compound & symmetry & method & result \\
\hline
Na2Y3W3 & I4/mmm & ML-r2SCAN, quasi-harmonic to first order & r²SCAN orientation-averaged coefficient of linear thermal expansion at 300 K 16 ppm/K \\
CaB3O4(OH)3·H2O & P21/c & ML-r2SCAN, quasi-harmonic to first order & r²SCAN orientation-averaged coefficient of linear thermal expansion at 300 K 12 ppm/K \\
FeTiTe & F-43m & ML-r2SCAN, quasi-harmonic to first order & r²SCAN orientation-averaged coefficient of linear thermal expansion at 300 K 8 ppm/K \\
rhombohedral Gd$_3$ScO$_6$ & R-3, No. 148 & ML-r²SCAN & average linear thermal expansion coefficient at 300 K 7 ppm/K \\
tetragonal Sc$_2$TaN$_3$ & I4/mmm, No. 139 & ML-r2SCAN, quasi-harmonic to first order & r²SCAN orientation-averaged coefficient of linear thermal expansion at 300 K 7 ppm/K \\
tetragonal NaNi$_2$O$_4$ & I4$_1$/a, No. 88 & ML-r2SCAN+U & average linear thermal expansion coefficient at 300 K 9 ppm/K \\
cubic In$_5$Ir$_3$ & Im-3m, No. 229 & ML-r2SCAN, quasi-harmonic to first order & r²SCAN orientation-averaged coefficient of linear thermal expansion at 300 K 11 ppm/K \\
NiGeO3 & R-3 & ML-r2SCAN, quasi-harmonic to first order & r²SCAN orientation-averaged coefficient of linear thermal expansion at 300 K 7 ppm/K \\